{"compound": "TmLiSO4", "space_group": "P63", "method": "ML-r2SCAN", "conduction-band effective mass [mₑ]": 1.67}
{"compound": "CdZn3Te2S2", "space_group": "P1", "method": "ML-r2SCAN", "conduction-band effective mass [mₑ]": 0.155}
{"compound": "Cs4KNaSb2", "space_group": "P-6m2", "method": "ML-r²SCAN+rVV10", "conduction-band effective mass [mₑ]": 0.204}
{"compound": "In2YFrCl6", "space_group": "R3", "method": "ML-r²SCAN+rVV10", "conduction-band effective mass [mₑ]": 1.42}